Estimates, from a fitted model

# ML-estimated band gap [eV]; ML-estimated zero-frequency dielectric constant
Be2Ga1.4In0.6Se2S3, 3.03 9.1
Yb2ZnS4, 2.57 11.7
CsPdNO, 1.54 8.5
Sb5ClO7, 3.10 16.3
K3LiTiS4, 2.92 7.3
Al0.19Ga0.81As, 1.66 12.5
BaBe3Fe2Si2O10, 3.20 8.6
KEuCeS4, 1.65 13.2
BaGeSO6, 6.02 8.7
Na0.6K0.4S, 2.22 7.7
Sn0.91Ge0.09Se, 0.84 40.4
Ag3BiP3Se9, 1.52 16.6
NbBi3O7, 2.70 78
Cu0.375Ag0.125GePb1.75S4, 1.60 33.8
Rb0.2Cs0.8Nd2CuS4, 1.90 13.3
BaFe0.9Yb0.1Ge2O6, 2.70 10.2
Y3SiAgS7, 2.68 13.9
Rb2ZrTeO6 (R3, No. 146), 3.73 17.0
GdLi0.2H1.8NO5, 4.85 9.0
Sc0.04La1.96Co2Se2O3, 1.40 20.5
Dy2ScTaO7, 4.37 25.5
Cs3La2Br9, 5.41 8.0
DyFeTe2Pb2O11, 2.41 25.3
K3Ag3Al2Sb4, 0.95 14.4
Sr3Ga0.03Al0.97As3, 1.30 14.6
TmClO5, 6.76 7.8
Lu0.96Pr0.04PO4, 8.57 8.3
Yb2Si3BP3O18, 4.71 7.6
BiSbTeO2, 0.60 132
Tb4SiS4O4, 2.87 15.4
Dy2MgSe4, 2.47 12.0
CsCd4Al5Se12, 2.73 9.1